Estimated by a model fitted to DFT

| Formula | Theory | Remark | Work of separation W_sep [J/m^2] |
|---|---|---|---|
| NbIr(110)/sodium yttrium sulfide (0001) stack | ML-estimated r²SCAN+rVV10 | this method failed a lab check: work of separation | 0.6 |
| TaIr3(100)/titanium disilicide (111) [Fddd] stack | ML-estimated r²SCAN+rVV10 | - | 5.1 |
| P21/c Ba2TiO4(010) on P4mm BaTiO3(100) | ML-estimated r²SCAN+rVV10 | - | 1.2 |
| AuSn(0001)/zirconium diselenide (0001) stack | ML-estimated r²SCAN+rVV10 | this method failed a lab check: work of separation | 0.6 |
| P-31c Ti3O(0001) on Cmc21 Ge2ON2(100) | ML-estimated r²SCAN+rVV10 | this method failed a lab check: work of separation | 4.7 |
| zirconium diboride (10-11)/α-W(110) stack | ML-estimated r²SCAN+rVV10 | - | 4.8 |
| I4/mmm MoSi2(110) on P63/mmc La(0001) | ML-estimated r²SCAN+rVV10 | - | 2.9 |
| Cmcm SrSn(111) on R-3m NaInS2(10-14) | ML-estimated r²SCAN+rVV10 | this method failed a lab check: work of separation | 0.7 |
| Ir2Si(001)/PdP2O6(210) stack | ML-estimated r²SCAN+rVV10 | this method failed a lab check: work of separation | 1.2 |
| lead(001) on zinc fluoride (110) | ML-estimated r²SCAN+rVV10 | this method failed a lab check: a work of adhesion's change between two substrates | 0.4 |
| Pm-3m VIr3(111) on Cmcm CaAg(010) | ML-estimated r²SCAN+rVV10 | - | 2.7 |
| molybdenum mononitride (10-10)/platinum silicide (100) stack | ML-estimated r²SCAN+rVV10 | - | 2.8 |
| CoPt(101)/TaNi2(112) stack | ML-estimated r²SCAN+rVV10 | - | 4.3 |
| C2/c Ta6S(001) on Fm-3m Ir(111) | ML-estimated r²SCAN+rVV10 | - | 5.7 |
| P4/mmm FePt(100) on Fd-3m LaPt2(111) | ML-estimated r²SCAN+rVV10 | - | 3.3 |
| magnesium stannide (110)/BeO2H2(001) stack | ML-estimated r²SCAN+rVV10 | - | 0.8 |
| tungsten ditelluride (001)/ScNi2(110) stack | ML-estimated r²SCAN+rVV10 | - | 1.7 |
| yttrium monosilicide (001)/iron(100) stack | ML-estimated r²SCAN+rVV10 | - | 3.1 |
| rubidium selenide (110)/silver tetrafluoroaurate (110) stack | ML-estimated r²SCAN+rVV10 | - | 1.2 |
| sodium chloride (100)/triclinic HZO(101) [baddeleyite (-101)] stack | ML-estimated r²SCAN+rVV10 | - | 0.6 |
| α-W(111)/hexagonal lanthanum(0001) stack | ML-estimated r²SCAN+rVV10 | - | 3.5 |
| P4/mmm FeNi(001) on Ibam SiS2(110) | ML-estimated r²SCAN+rVV10 | this method failed a lab check: work of separation | 1.1 |
| P-4m2 InGaAs2(100) [zincblende (110)] on Aea2 Si2CN4(100) | ML-estimated r²SCAN+rVV10 | - | 0.8 |
| P6/mmm ScB2(10-11) on Fm-3m InTe(100) | ML-estimated r²SCAN+rVV10 | - | 1.4 |
| palladium(100)/aluminum(110) stack | ML-estimated r²SCAN+rVV10 | - | 4.9 |
| Y2BiO2(001)/LiGa(111) stack | ML-estimated r²SCAN+rVV10 | - | 1.5 |
| Pd2B(110)/magnesium silicide (110) stack | ML-estimated r²SCAN+rVV10 | this method failed a lab check: work of separation | 2.2 |
| Nb2AlC(0001)/ruthenium aluminide (111) stack | ML-estimated r²SCAN+rVV10 | - | 5.3 |
| SrTl(111)/AuZn(100) stack | ML-estimated r²SCAN+rVV10 | - | 2 |
| α-W(110)/hexagonal boron nitride (0001) stack | ML-estimated r²SCAN+rVV10 | this method failed a lab check: work of separation | 1 |
| yttrium fluorosulfide (0001)/indium monoselenide (0001) [P63/mmc] stack | ML-estimated r²SCAN+rVV10 | - | 0.3 |
| titanium digermanide (001)/aluminum arsenate (0001) stack | ML-estimated r²SCAN+rVV10 | this method failed a lab check: work of separation | 1.5 |